Surrogate-model predictions

silicon, complex of an interstitial vanadium atom and a substitutional Pt impurity; surrogate HSE; binding energy Eb (neutral defects, energy released on pairing) 1.6 eV
monoclinic ZrO2 [P21/c], Cu on Zr's site next to interstitial N; ML-estimated HSE; binding energy Eb ((Cu_Zr–Nᵢ)⁻ formed from Cu_Zr²⁻ + Nᵢ⁺, energy released on pairing) 1.99 eV
cubic Y2O3 [Ia-3], Si on Y's site next to Te on O's site; ML-predicted HSE (remark: shallow levels aren't counted); charge-state transition level (2-/3-) referenced to the VBM 5.62 eV
tetragonal SrTiO3 [I4/mcm], Cl on O's site next to Fe on Ti's site; surrogate HSE (remark: shallow levels aren't counted); charge-state transition level (3+/2+) referenced to the VBM 0.36 eV
A-lanthanum oxide, Cuᵢ–Zr_La center; ML-estimated HSE; binding energy Eb ((Zr_La–Cuᵢ)⁰ formed from Zr_La⁺ + Cuᵢ⁻, energy released on pairing) 0.79 eV
zinc oxide, Zr_Zn–Y_Zn center; ML-predicted HSE; binding energy Eb ((Y_Zn–Zr_Zn)²⁺ formed from Y_Zn⁺ + Zr_Zn²⁺ + e⁻, energy released on pairing) -0.53 eV
monoclinic gallium oxide, N_O–Al_Ga center; ML-estimated HSE (remark: shallow levels aren't counted); charge-state transition level (0/-) referenced to the VBM 2.51 eV
zirconium silicate [I4₁/amd], Agᵢ diffusion, zircon-type, doubly positive; ML-predicted r²SCAN; migration barrier 0.23 eV
boron nitride [F-43m], Ptᵢ diffusion, zinc-blende, net charge 0; ML-predicted r²SCAN; migration barrier 1.28 eV
boron arsenide [F-43m], diffusion of B-site Ge via B vacancies, zinc-blende, doubly positive; ML-estimated HSE; migration barrier 4.24 eV
SiC [F-43m], Zr migration by the vacancy mechanism, 3C, on C's site, paired with a vacancy of C, charge +2; estimated r²SCAN; migration barrier 6.51 eV
ferroelectric orthorhombic hafnium oxide, Feᵢ–Al_Hf center; estimated HSE; binding energy Eb ((Al_Hf–Feᵢ)³⁺ formed from Al_Hf⁰ + Feᵢ³⁺, energy released on pairing) 1.75 eV
alpha-quartz silica, Cuᵢ–Re_Si center; surrogate HSE (remark: shallow levels aren't counted); charge-state transition level (+/0) referenced to the VBM 4.55 eV
molybdenum, diffusion of Mo-site B via Mo vacancies; ML-estimated r²SCAN; migration barrier 1.41 eV
zinc-blende Si₀.₅Ge₀.₅ [F-43m], C_Si–Be_Ge center, ordered mixed crystal; surrogate HSE; binding energy Eb (neutral defects, energy released on pairing) -0.07 eV
titanium dioxide [P4₂/mnm], diffusion of O-site Se via O vacancies, rutile, doubly positive; ML-HSE; migration barrier 1.85 eV
gallium phosphide, Cuᵢ–O_P center; ML-estimated HSE; binding energy Eb (Fermi energy at the valence band edge, energy released on pairing) -0.1 eV
ceria (CeO₂), V_O–Zn_Ce center; ML-estimated HSE (remark: shallow levels aren't counted); charge-state transition level (0/-) referenced to the VBM 3.17 eV
cubic gallium arsenide, Co in an interstitial position neighboring Br incorporated on the As sublattice; ML-estimated HSE; binding energy Eb ((Br_As–Coᵢ)³⁺ formed from Br_As²⁺ + Coᵢ⁺, energy released on pairing) -0.65 eV
gallium nitride, Hf_Ga–Hf_Ga center; ML-estimated HSE (remark: shallow levels aren't counted); charge-state transition level (2+/+) referenced to the VBM 2.99 eV
InGaZnO4 [P2/m], Ga on O's site next to Sn on Zn's site, an ordered alloy; ML-estimated HSE; binding energy Eb (Fermi energy at the valence band edge, energy released on pairing) -2.71 eV
bixbyite indium oxide [Ia-3], Cᵢ–W_In center; ML-HSE (remark: shallow levels aren't counted); charge-state transition level (5+/3+) referenced to the VBM 1.03 eV
aluminum nitride, Tiᵢ diffusion, singly positive; ML-predicted r²SCAN; migration barrier 1.94 eV
2H-tungsten disulfide, Fᵢ–Crᵢ center; ML-predicted HSE; binding energy Eb ((Crᵢ–Fᵢ)⁰ formed from Crᵢ⁺ + Fᵢ⁻, energy released on pairing) 0.61 eV
θ-alumina [C2/m], complex of an interstitial vanadium atom and a N dopant on an O site; estimated HSE; binding energy Eb ((N_O–vanadiumᵢ)⁰ formed from N_O⁻ + vanadiumᵢ⁺, energy released on pairing) 1.25 eV
calcium fluoride [Fm-3m], Nᵢ diffusion, fluorite-type, triply positive; ML-predicted r²SCAN; migration barrier 0.9 eV
tungsten diselenide [P6₃/mmc], Niᵢ diffusion, bulk 2H, singly positive; ML-predicted r²SCAN; migration barrier 0.86 eV
zinc selenide, Zr_Zn–Ga_Se center; ML-HSE; binding energy Eb (neutral defects, energy released on pairing) 1.82 eV
zirconium nitride [Fm-3m], diffusion of N-site Cu via N vacancies, rock-salt; ML-r²SCAN; migration barrier 3.52 eV
sphalerite (zinc sulfide), Cᵢ–Sr_Zn center; surrogate HSE; binding energy Eb ((Sr_Zn–Cᵢ)⁰ formed from Sr_Zn⁰ + Cᵢ⁰, energy released on pairing) 0.41 eV
diamond (carbon), Sc_C–Cu_C center; ML-predicted HSE; binding energy Eb ((Cu_C–Sc_C)⁰ formed from Cu_C⁰ + Sc_C⁰, energy released on pairing) 5.38 eV
tin dioxide [P4₂/mnm], Asᵢ diffusion, rutile, singly negative; surrogate HSE; migration barrier 0.77 eV